Al$_{5}$Au$_{5}$Sc$_{2}$ (space group Amm2, No. 38) by ML-DFT-r2SCAN → lowest unscreened intraband plasma energy over electric-field directions 2.7 eV
Y2MgLa2 (space group Immm) by ML-DFT-r2SCAN → lowest unscreened intraband plasma energy over electric-field directions 2.5 eV
BaCu6P2 (space group P4/mmm) by ML-DFT-r2SCAN → lowest unscreened intraband plasma energy over electric-field directions 3.7 eV
Y6P2SeTi3 (space group C2/m) by ML-DFT-r2SCAN → lowest unscreened intraband plasma energy over electric-field directions 1.2 eV
B$_{4}$HfY (space group Immm, No. 71) by ML-DFT-r2SCAN → lowest unscreened intraband plasma energy over electric-field directions 5.0 eV
Rh2Zn (space group Pnma) by ML-DFT-r2SCAN → lowest unscreened intraband plasma energy over electric-field directions 2.9 eV
GeTa2Se6 (space group C2/m) by ML-r²SCAN+rVV10 → lowest unscreened intraband plasma energy over electric-field directions 0.8 eV
FePtRh$_{6}$ (space group P4/mmm, No. 123) by ML-DFT-r2SCAN → lowest unscreened intraband plasma energy over electric-field directions 5.0 eV
Ga$_{3}$Ge$_{2}$PdY$_{3}$ (space group P-62m, No. 189) by ML-DFT-r2SCAN → lowest unscreened intraband plasma energy over electric-field directions 3.1 eV
TaZn$_{3}$Zr$_{4}$ (space group I4/mmm, No. 139) by ML-DFT-r2SCAN → lowest unscreened intraband plasma energy over electric-field directions 2.4 eV
Co$_{3}$Ge$_{2}$Nb (space group P4/mmm, No. 123) by ML-DFT-r2SCAN → lowest unscreened intraband plasma energy over electric-field directions 3.1 eV
CuFe$_{5}$Ir$_{2}$Rh$_{2}$Zn$_{4}$ (space group P-3m1, No. 164) by ML-DFT-r2SCAN → lowest unscreened intraband plasma energy over electric-field directions 3.6 eV